None of the values below was calculated or measured; each is a machine-learned estimate of what the named method would yield. Some random noise has been added.

Using ML-predicted DFT-HSE06, we find that the binding energy of the added interstitial for a cluster of four Te substituted next to a vacancy in Ge (germanium) after capturing a single Ru interstitial (remark: all defects neutral) is about 1.66 eV.
Based on ML-predicted DFT-r2SCAN, the relaxed work of separation (impurity left on the energetically preferred surface) for a layer of Ta(110) on a substrate of AlN(11-20) (wurtzite structure) with 7.5e14 atoms/cm² of S sandwiched between them (remark: not checked against measurements) is estimated at about 0.3 J m-2.
System: the complex formed by a Mn substitutional on Sc and a Na substitutional on Sc in C-type scandium sesquioxide; functional: ML-predicted DFT-HSE06; E_bind (neutral pair from neutral constituents, energy released on pairing): 1.12 eV.
For a system consisting of the complex formed by the O vacancy and a P substitutional on Ge (V_O–P_Ge) in tetragonal germania, the ML-predicted DFT-HSE06 binding energy of the complex for neutral pair from neutral constituents (energy released on pairing) is about 0.1 eV.
Based on ML-predicted DFT-HSE06, the binding energy (positive if they attract) (between neutral defects) for a F_O-Hf_i pair in m-hafnium dioxide is estimated at -1.22 eV.
The ML-predicted DFT-HSE06 data give the association energy (positive means attraction) for neutral pair from neutral constituents for the (Cr(i)–Cu(i)) defect complex in diamond-cubic Ge (Fd-3m, No. 227) as 0.4 eV.
The value we adopt for the ML-predicted DFT-HSE06 binding energy E_b (neutral defects, isolated defects minus complex) of a zinc–cobalt defect pair (Zn_Si–Co_i) in zinc-blende Si0.5Ge0.5 (alloy with ordered site occupancy) is 1.7 eV.
Question: For the Ni2Si/SiGe(110) heterointerface hosting S at a site normally held by Si (remark: an idealized interface), what is the bulk-to-interface segregation energy in ML-predicted DFT-r2SCAN? Answer: -1.6 eV.
ML-predicted DFT-HSE06 puts the binding energy (neutral pair from neutral constituents, positive means attraction) for Ca on Ge's site next to interstitial Fe in diamond-cubic Ge (Fd-3m) at 1.8 eV.
Question: For an interstitial N atom attached to a vacancy with three Mg on neighbouring lattice sites in diamond cubic Si (Fd-3m) (remark: all defects neutral), what is the stepwise interstitial binding energy in ML-predicted DFT-HSE06? Answer: 4.25 eV.
The predicted binding energy for neutral defects (positive = bound) for W_Ge-Si_Ge in diamond-cubic Ge, using ML-predicted DFT-HSE06, is about 0.2 eV.
